# Predictions of a model fitted to DFT for materials that may not exist (not simulated directly)

[ML-HSEsol] CrInZnS₄ (Imma, orthorhombic): predicted band gap = 2.40 eV
[ML-HSE06] Sn₂RuCoLa₆ (I4/mmm, tetragonal): predicted band gap = 0.00 eV
[ML-HSE06] ReCsO₄ (P-1, triclinic): predicted band gap = 5.91 eV
[ML-HSE06] In₂NaK₅NHS₅ (Cc, monoclinic): predicted band gap = 3.13 eV
[ML-HSE06] MgLiCsPo₂ (P-6, hexagonal): predicted band gap = 2.08 eV
[ML-HSE06] Ta₂Hf₂Ba₂RbCsO₁₂ (Amm2, orthorhombic): predicted band gap = 3.74 eV
[ML-HSE06] CaSrInI (R3m): predicted band gap = 0.04 eV
[ML-DD-RSH-CAM with spin-orbit coupling] HfZnMgO₄ (Imma, orthorhombic): predicted band gap = 6.64 eV